{"compound": "film of Au (111) on ScN (001)", "method": "ML-r2SCAN+rVV10", "remark": "this method failed a lab check", "adhesion energy Wad (capped at twice the metal's surface energy) [J/m2]": 1.33}
{"compound": "orthorhombic Fe3 Mn1 S2 Se2", "space_group": "Cmc21, no. 36", "method": "ML-DFT (r2SCAN)", "DOS effective mass md* of the conduction band [m0]": 5.1}
{"compound": "orthorhombic Cu1 Ge1 O5 Si1", "space_group": "Pnnm, no. 58", "method": "ML-r2SCAN+U", "net magnetic moment μ [Bohr magnetons per atom]": 0.000}
{"compound": "monoclinic samarium orthoniobate", "space_group": "P2/c, no. 13", "method": "ML-r2SCAN shifted to the HSE06 gap", "double refraction at long wavelengths": 0.111}